Nb12FeGe3 (Pmmm), (011) surface; ML-DFT (r2SCAN); workfunction: 3.9 eV
Fe2MnPt5 (Ibam), (021) surface; ML-DFT (r2SCAN); workfunction: 4.9 eV
CoIrGa2 (Fm-3m), (221) surface; ML-r²SCAN+rVV10; workfunction: 4.8 eV
RhMgTeO6 (P-31c, #163), (0001)-oriented surface; ML-DFT (r2SCAN); workfunction: 7.0 eV
Mg2NbZr3N6 (P63/mmc), (10-18) surface; ML-DFT (r2SCAN); workfunction: 3.4 eV
Ir3CoTi4 (I4/mmm, #139), (3 1 0)-oriented surface; ML-DFT (r2SCAN); workfunction: 4.0 eV
In3ZnHf2 (Cmmm, #65), (1 3 1)-oriented surface; ML-DFT (r2SCAN); workfunction: 4.3 eV
TiHfAs (I4/mmm, #139), (1 0 3)-oriented surface; ML-r²SCAN+rVV10; workfunction: 3.9 eV
CuHf2Si4 (Cmcm, #63), (0 1 0)-oriented surface; ML-DFT (r2SCAN); workfunction: 4.2 eV
AgPt4Sr (F-43m, #216), (1 1 1)-oriented surface; ML-DFT (r2SCAN); workfunction: 3.8 eV
Mn3ScSi (P21/m, #11), (0 1 0)-oriented surface; ML-DFT (r2SCAN); workfunction: 3.9 eV
NiSbSe (P2/m, #10), (2 0 -3)-oriented surface; ML-DFT (r2SCAN); workfunction: 4.8 eV